Estimates, from a fitted model

Columns: ML-estimated highest phonon frequency [wavenumbers]; ML-estimated heat conductivity [W/(m K)]; ML-estimated bulk modulus [GPa]
trigonal CaAlGeH (P3m1, No. 156) = 1215 4.49 49.1
Nb0.8Mn0.2N = 642 24.6 285
TaPO = 627 7.5 219
NaCl0.02Br0.98H4O2 = 3156 1.57 18.0
MgPdS2 = 380 4.60 72
SiNiO3 = 1001 7.1 141
Cr3GeP3Se13 = 490 1.95 28.7
Cr0.904Ta4S7.2Se0.8 = 435 2.66 90